Estimated by a model fitted to DFT

Pnma Ir3Si4(100) on Pnma Sn2S3(001) by ML-predicted r2SCAN+rVV10 (remark: this method failed a lab check: work of separation) -> ideal work of separation 1.2 J m-2
LaMg(110)/ZnAl2O4(110) interface by ML-predicted r2SCAN+rVV10 (remark: this method failed a lab check: work of separation) -> ideal work of separation 2.1 J m-2
PrB6(111)/WSe2(0001) interface by ML-predicted r2SCAN+rVV10 (remark: this method failed a lab check: work of separation) -> ideal work of separation 0.4 J m-2
Pbcn W2C(111) on Im-3m W(100) by ML-predicted r2SCAN+rVV10 -> ideal work of separation 6.1 J m-2
NbC(100)/MgF2(100) interface by ML-predicted r2SCAN+rVV10 (remark: this method failed a lab check: work of separation) -> ideal work of separation 0.4 J m-2
WTe2(001)/Sb2Te2Se(0001) interface by ML-predicted r2SCAN+rVV10 (remark: this method failed a lab check: work of separation) -> ideal work of separation 0.3 J m-2
HfH2(101)/Zr3GeO8(001) interface by ML-predicted r2SCAN+rVV10 (remark: this method failed a lab check: work of separation) -> ideal work of separation 1.7 J m-2
ThP(100)/Cs2O(0001) interface by ML-predicted r2SCAN+rVV10 (remark: this method failed a lab check: work of separation) -> ideal work of separation 0.3 J m-2
AlInP2(112) [zincblende (110)]/ZrGeTe4(010) interface by ML-predicted r2SCAN+rVV10 -> ideal work of separation 0.4 J m-2
V(100)/InF3(11-20) interface by ML-predicted r2SCAN+rVV10 (remark: this method failed a lab check: work of separation) -> ideal work of separation 2.6 J m-2
NaTmS2(10-14)/Li2AgSb(110) interface by ML-predicted r2SCAN+rVV10 -> ideal work of separation 0.7 J m-2
CoGa3(001)/Ni3Se2(10-11) interface by ML-predicted r2SCAN+rVV10 -> ideal work of separation 1.9 J m-2